Surrogate-model predictions

estimated HSE06 hybrid DFT gives a defect pair of an In dopant on a Hf site and a Ta dopant on a Hf site in ordered Hf0.5Zr0.5O2 in Pc (chemically ordered alloy) (remark: shallow levels aren't counted) a (2+/1+) defect level above the top of the valence band of 0.35 eV.

surrogate HSE06 hybrid DFT gives a defect pair of a S dopant on an O site and a Fe interstitial defect in low quartz (SiO2) (remark: shallow levels aren't counted) a (2+/1+) defect level above the top of the valence band of 1.7 eV.

ML-estimated HSE06 hybrid DFT gives a defect pair of a Co interstitial defect and a Ni interstitial defect in corundum (Al2O3) (remark: shallow levels aren't counted) a (5+/4+) defect level above the top of the valence band of 0.34 eV.

ML-predicted HSE06 hybrid DFT predicts that a defect pair of a vanadium substitutional and a Na interstitial defect in diamond cubic Si in Fd-3m (remark: shallow levels aren't counted) has a (1+/0) defect level above the top of the valence band of 0.53 eV.

ML-predicted HSE06 hybrid DFT gives a defect pair of a Mo dopant on a Ga site and a Sb dopant on a Ga site in beta-Ga2O3 in C2/m (remark: shallow levels aren't counted) a (1+/0) defect level above the top of the valence band of 3.41 eV.

surrogate HSE06 hybrid DFT predicts that a defect pair of an O vacancy and a Co interstitial defect in monoclinic HfO2 in P2_1/c (remark: shallow levels aren't counted) has a (2+/1+) defect level above the top of the valence band of 3.42 eV.

ML-estimated HSE06 hybrid DFT gives interstitial C next to interstitial Li in wurtzite AlN in P63mc (remark: shallow levels aren't counted) a (0/1−) defect level above the top of the valence band of 3.18 eV.

surrogate HSE06 hybrid DFT gives a defect pair of an As dopant on a Ga site and a N vacancy in wurtzite GaN (remark: shallow levels aren't counted) a (1+/0) defect level above the top of the valence band of 2.76 eV.

surrogate HSE06 hybrid DFT predicts that a defect pair of a Cr dopant on a Si site and an O interstitial defect in zinc-blende SiC (remark: shallow levels aren't counted) has a (2+/1+) defect level above the top of the valence band of 0.24 eV.

ML-HSE06 hybrid DFT gives a defect pair of a Ca dopant on an In site and a Sn dopant on an In site in bixbyite In2O3 (remark: shallow levels aren't counted) a (1+/0) defect level above the top of the valence band of 0.36 eV.

ML-HSE06 hybrid DFT gives a defect pair of a N vacancy and a vanadium interstitial defect in sinoite (Si2N2O) (remark: shallow levels aren't counted) a (1−/2−) defect level above the top of the valence band of 6.1 eV.

ML-HSE06 hybrid DFT predicts that a defect pair of a Se dopant on an O site and a Zn dopant on a La site in A-type La2O3 (remark: shallow levels aren't counted) has a (1+/1−) defect level above the top of the valence band of 1.94 eV.